Estimated by a model fitted to DFT

ML-r2SCAN+rVV10 run on Pt3Ge(211) with a Zr(0001) overlayer finished: work of separation = 4.9 J/m²